{"formula": "amorphous SiO2/HfO2 with an oxide layer of 75% Y and 25% Ta", "xc": "ML-r²SCAN", "remark": "a learned potential made the glass; this method failed a lab check; the HfO2 is largely crystalline", "gate threshold voltage shift [V]": -0.284}
{"formula": "amorphous SiO2/HfO2 with an oxide layer of 50% Ge and 50% Pm", "xc": "ML-r²SCAN", "remark": "a learned potential made the glass; this method failed a lab check; the HfO2 is largely crystalline", "gate threshold voltage shift [V]": -0.292}
{"formula": "amorphous SiO₂/HfO₂ gate stack with 75% Nd–25% Sr oxide dipole layer", "xc": "ML-r²SCAN", "remark": "a learned potential made the glass; this method failed a lab check; the HfO2 is largely crystalline", "gate threshold voltage shift [V]": -0.774}
{"formula": "amorphous SiO2/HfO2 with an oxide layer of 75% Yb and 25% Nb", "xc": "ML-r²SCAN", "remark": "a learned potential made the glass; this method failed a lab check; the HfO2 is largely crystalline", "gate threshold voltage shift [V]": -0.135}
{"formula": "amorphous SiO₂/HfO₂ gate stack with 75% Be–25% Ti oxide dipole layer", "xc": "ML-r²SCAN", "remark": "a learned potential made the glass; this method failed a lab check; the HfO2 is largely crystalline", "gate threshold voltage shift [V]": 0.117}
{"formula": "amorphous SiO₂/HfO₂ gate stack with 75% Sm–25% Mg oxide dipole layer", "xc": "ML-r²SCAN", "remark": "a learned potential made the glass; this method failed a lab check; the HfO2 is largely crystalline", "gate threshold voltage shift [V]": -0.477}
{"formula": "amorphous SiO₂/HfO₂ gate stack with 75% Rb–25% U oxide dipole layer", "xc": "ML-r²SCAN", "remark": "a learned potential made the glass; this method failed a lab check; the HfO2 is largely crystalline", "gate threshold voltage shift [V]": -1.337}
{"formula": "amorphous SiO₂/HfO₂ gate stack with 50% Ac–50% Ta oxide dipole layer", "xc": "ML-r²SCAN", "remark": "a learned potential made the glass; this method failed a lab check; the HfO2 is largely crystalline", "gate threshold voltage shift [V]": -0.376}
{"formula": "amorphous SiO₂/HfO₂ gate stack with 75% Th–25% Lu oxide dipole layer", "xc": "ML-r²SCAN", "remark": "a learned potential made the glass; this method failed a lab check; the HfO2 is largely crystalline", "gate threshold voltage shift [V]": -0.329}
{"formula": "amorphous SiO2/HfO2 with an oxide layer of 50% Ta and 50% Mo", "xc": "ML-r²SCAN", "remark": "a learned potential made the glass; this method failed a lab check; the HfO2 is largely crystalline", "gate threshold voltage shift [V]": -0.289}
{"formula": "a-SiO₂/niobium oxide/a-HfO₂ heterostructure with an interlayer cation sheet density of 10.9×10¹⁴ cm⁻²", "xc": "ML-r²SCAN", "remark": "a learned potential made the glass; this method failed a lab check; the HfO2 is largely crystalline", "gate threshold voltage shift [V]": -0.238}
{"formula": "amorphous SiO₂/HfO₂ gate stack with 75% Nd–25% Sc oxide dipole layer", "xc": "ML-r²SCAN", "remark": "a learned potential made the glass; this method failed a lab check; the HfO2 is largely crystalline", "gate threshold voltage shift [V]": -0.492}
{"formula": "amorphous SiO₂/HfO₂ gate stack with 75% Dy–25% Ra oxide dipole layer", "xc": "ML-r²SCAN", "remark": "a learned potential made the glass; this method failed a lab check; the HfO2 is largely crystalline", "gate threshold voltage shift [V]": -0.604}
{"formula": "amorphous SiO₂/HfO₂ gate stack with 75% Ga–25% Nb oxide dipole layer", "xc": "ML-r²SCAN", "remark": "a learned potential made the glass; this method failed a lab check; the HfO2 is largely crystalline", "gate threshold voltage shift [V]": 0.091}
{"formula": "amorphous SiO₂/HfO₂ gate stack with 75% La–25% Tc oxide dipole layer", "xc": "ML-r²SCAN", "remark": "a learned potential made the glass; this method failed a lab check; the HfO2 is largely crystalline", "gate threshold voltage shift [V]": -0.533}
{"formula": "amorphous SiO2/HfO2 with an oxide layer of 75% Ba and 25% Po", "xc": "ML-r²SCAN", "remark": "a learned potential made the glass; this method failed a lab check; the HfO2 is largely crystalline", "gate threshold voltage shift [V]": -1.342}